Machine-learned estimates follow: all values approximate what the named method would give, and none is a calculation or measurement. Some random noise has been added.

Our ML-r2SCAN estimate of the dopant segregation energy (best interface site relative to the semiconductor interior, negative if the interface is preferred) for the Au_i defect located at the Si(001)/LaGa2 boundary (remark: an idealized interface) is -2.77 eV.
Q: What is the ML-HSE06 sequential binding energy (energy with which the preformed neutral cluster holds one further neutral interstitial) for interstitial Na bound to a dopant-vacancy complex of composition Te4V in Si? A: 0.4 eV.
For a system consisting of Ba on a host lattice site in the first coordination shell of a single Sr atom replacing Si in silicon, the ML-HSE06 neutral complex binding energy is 2.3 eV.
For the pair stabilization energy (energy saved by combining two neutral defects into a neutral complex) for Si (Fd-3m) with substitutional Br on the Si site sitting right next to substitutional Zr, the ML-HSE06 value is 2.30 eV.
Going by ML-HSE06, the pairwise binding energy for the nearest-neighbour configuration of Al occupying one Si site and Al occupying one Si site in SiO2 (P3221) (remark: all defects neutral) should be 0.71 eV.
ML-r2SCAN+rVV10 relaxed interfacial work of separation for the Au(001)/Ru-ended caesium chloride-type RuSi(111) interface after the addition of 6.0e14 atoms/cm² of S (remark: this method has passed no lab check, and failed one on pairs that react): about 0.63 J/m².
Within the ML-HSE06 approximation, the neutral-pair binding energy (positive when the pair is more stable than its separate neutral parts) for Y substituting for Ga as a nearest neighbour of a single Si atom replacing Ga in zinc-blende GaAs takes the value 0.7 eV.
ML-r2SCAN+rVV10 predicts the separation energy per unit area (after relaxation, impurity kept on the side that minimizes the energy) for an overlayer of Sn(100) on TiSi2(001) (C49 structure) with H at a coverage of 1.20 ML at the buried interface (remark: this method has passed no lab check, and failed one on pairs that react) to be about 0.7 J/m².
What does ML-r2SCAN give for the solute segregation energy (energy with the dopant at its preferred interface site less that with it in the semiconductor) of S occupying one Si site at the boundary between Si(001) and a film of LaZn (relaxed from COD 9008827) (remark: an idealized interface)? about -4.3 eV.
For substitutional Al on the Si site at the Si(001) face beneath a layer of Pd5B2 (remark: an idealized interface), we find the ML-r2SCAN segregation energy (dopant energy at the best interface site minus that inside the semiconductor) to be -1.5 eV.
For the defect in Ge made by adding one Hf atom in an interstitial position to a monovacancy with two Se substituted in its first shell (remark: all defects neutral), the ML-HSE06 binding energy of the added interstitial is about 2.82 eV.
The ML-HSE06 prediction for the defect binding energy (pair and separate parts all uncharged, positive means bound) of a complex of Zr at a site normally held by Ge and vanadium at a site normally held by Si at nearest-neighbour separation in SiGe, ordered as zinc blende (the real alloy is random) is 2.1 eV.
ML-r2SCAN+rVV10 separation energy per unit area (after relaxation, impurity kept on the side that minimizes the energy) for Pd(001) on ζ-Fe2N-type W2C(111) with 5.1 atoms/nm² of O where the two meet (remark: this method has passed no lab check, and failed one on pairs that react): about 2.21 J/m2.
Applied to a layer of In(101) on a substrate of Al-ended 211 MAX-type Ta2AlC(0001) with F impurities at 7.2e14 cm⁻² sandwiched between them (remark: this method has passed no lab check, and failed one on pairs that react), ML-r2SCAN+rVV10 gives the relaxed work of separation (cost per unit area of detaching the film, with the impurity on the more favourable face) as about 1.3 J/m2.
For the pairing energy (isolated neutral defects minus neutral pair, positive if bound) of the nearest-neighbour configuration of interstitial Li and the V_O defect in Al2O3 (R-3c), ML-HSE06 yields 2.1 eV.
Within ML-r2SCAN, the work of separation (relaxed, with the impurity staying on whichever surface gives the lower energy) for Pt(111) on CuAl2-type Ni2B(101) with B at a dose of 8.4e14 cm^-2 trapped beneath the film (remark: not checked against measurements) comes to 3.53 J/m².
Based on ML-HSE06, the binding energy (neutral pair relative to its separate neutral parts, positive if bound) for a defect pair in SnO with an extra Ag atom between lattice sites next to one Pd atom in an interstitial position is estimated at 1.1 eV.
For a single Ti atom replacing Zn as a nearest neighbour of F occupying one Te site in zinc-blende ZnTe (remark: all defects neutral), the pairwise binding energy at the ML-HSE06 level of theory is about 1.3 eV.
